According to ML-r2SCANh, CuHg8Zn7O16 (P-1, triclinic) has a maximum on-site magnetic moment of 0.69 μB.
According to ML-r2SCAN+U, Mo2VO6 (C2/m) has a maximum on-site magnetic moment of 1.35 μB.
According to ML-DFT-r2SCAN, Lu4Fe3Bi30Rh (Cm, monoclinic) has a maximum on-site magnetic moment of 2.92 μB.
At the ML-DFT-r2SCAN level, UV6Pd6 (Immm, orthorhombic) shows a maximum on-site magnetic moment of 2.16 μB.
According to ML-DFT-r2SCAN, Pd3Ru2Rh (Pnma) has a maximum on-site magnetic moment of 0.70 μB.
According to ML-DFT-r2SCAN, K3Mn2V3ZnO10 (F-43m, cubic) has a maximum on-site magnetic moment of 4.0 μB.
According to ML-DFT-r2SCAN, LiMn8C12 (P-6m2) has a maximum on-site magnetic moment of 2.25 μB.
At the ML-r2SCAN+U level, Li9MgFe6(PO4)8 (Pm) shows a maximum on-site magnetic moment of 3.64 μB.
According to ML-DFT-r2SCAN, Sc4Co4Si3Ge3 (C2/m) has a maximum on-site magnetic moment of 0.58 μB.
According to ML-r2SCAN+rVV10, Cu8Hg3TcTi12 (P1, triclinic) has a maximum on-site magnetic moment of 0.69 μB.
According to ML-DFT-r2SCAN, Ce2InGe2 (P4/mbm, tetragonal) has a maximum on-site magnetic moment of 0.92 μB.
At the ML-DFT-r2SCAN level, Eu3(CrO3)2 (C2/c, monoclinic) shows a maximum on-site magnetic moment of 6.4 μB.
At the ML-DFT-PBEsol level, CePt2Co2P (I4/mmm, tetragonal) shows a maximum on-site magnetic moment of 0.91 μB.
At the ML-DFT-r2SCAN level, Co4Pt17 (Pmmm, orthorhombic) shows a maximum on-site magnetic moment of 2.38 μB.
According to ML-DFT-r2SCAN, VTaHg (P4/nmm, tetragonal) has a maximum on-site magnetic moment of 1.17 μB.
At the ML-DFT-r2SCAN level, HfP7Ni8As8 (R3m, rhombohedral) shows a maximum on-site magnetic moment of 0.271 μB.